Machine-learning estimates, not calculations

## Ru7B3(0001)/LaRh2(100)
ML-estimated r2SCAN+rVV10 results
work of separation: 3.69 J/m²

## Mg2Sn(111)/orthorhombic perovskite BaTiO3(100)
ML-estimated r2SCAN+rVV10 results
work of separation: 1.4 J/m²

## Sr(111) on Ta2Si(112) (CuAl2 structure)
ML-estimated r2SCAN+rVV10 results
remark: this method has passed no lab check, and failed one on pairs that react
work of separation: 1.91 J/m²

## Ta2C(01-11)/monoclinic Ga2O3(100)
ML-estimated r2SCAN+rVV10 results
remark: this method failed a lab check: work of separation
work of separation: 1.95 J/m²

## Im-3m Na(110) on P-31c Ti3O(0001)
ML-estimated r2SCAN+rVV10 results
work of separation: 1.31 J/m²

## Li(100)/ZrN(100)
ML-estimated r2SCAN+rVV10 results
work of separation: 1.5 J/m²

## La4Ti3O12(0001)/MgB9N(0001)
ML-estimated r2SCAN+rVV10 results
work of separation: 1.26 J/m²

## P6/mmm MgB2(0001) on I41md NbAs(101)
ML-estimated r2SCAN+rVV10 results
work of separation: 3.59 J/m²

## Im-3m Na(100) on Fm-3m CaSe(100)
ML-estimated r2SCAN+rVV10 results
remark: this method failed a lab check: work of separation
work of separation: 0.43 J/m²

## W5Si3(110)/t-HfO2(101)
ML-estimated r2SCAN+rVV10 results
remark: this method failed a lab check: work of separation
work of separation: 1.54 J/m²

## NiSi(011)/MgBr2(0001)
ML-estimated r2SCAN+rVV10 results
remark: this method failed a lab check: work of separation
work of separation: 0.25 J/m²

## NdPt2(100)/Rh2P(100)
ML-estimated r2SCAN+rVV10 results
work of separation: 3.87 J/m²